Estimates for ideal, clean interfaces

{"formula": "Fd-3m YRh2(110) on Pm-3m TiIr3(110)", "xc": "ML-r2SCAN+rVV10", "work of separation W_sep [J/m²]": 5.16}
{"formula": "R-3m RbDyO2(10-14) on I-42d CuGaSe2(101)", "xc": "ML-r2SCAN+rVV10", "work of separation W_sep [J/m²]": 0.63}